These calculated values have been blurred a little, so none is exact.

For Ru_i diffusion in fluorite-type calcium fluoride (q = +1, unpaired electrons: 3) (remark: 1 of the search's elastic bands or relaxations gave no result, which could hide a lower path; r2SCAN's barrier changed by -0.36 eV from the smaller supercell to the larger, so it may not be converged in the cell's size), the approximate HSE06 hybrid DFT three-dimensional migration energy is 2.47 eV.
For the Ru (10-12) grain boundary with S at interstitial site 1, approximate LDA (VASP, on a learned potential's structure, mesh ang: 32) gives the average segregation energy per defect as -1.14 eV.
According to approximate HSE06 hybrid DFT, the ΔE_seg (Si0.75Ge0.25 bulk → interface) for the Si0.75Ge0.25/Si(110) interface containing Li interstitials (sheet concentration of 1.19×10¹⁴ atoms/cm²) (remark: the alloy is an ordered stand-in) equals 0.0 eV.
Applied to B on Al's site next to interstitial N in wurtzite AlN (P63mc), approximate HSE06 hybrid DFT gives the (1-/0) level's depth below the conduction band minimum as about 3.1 eV.
The approximate r2SCAN (Ansatz, relaxing) prediction for the average segregation energy per defect of a Σ5(310) grain boundary in Mo with S in hole 1 and S in hole 2 is -2.12 eV.
Property: binding energy of the complex for neutral defects (energy cost of separating the pair); system: the H–P complex (H_i–P_Si) in quartz (silica) (#154); approximate HSE06 hybrid DFT value: 3.7 eV.
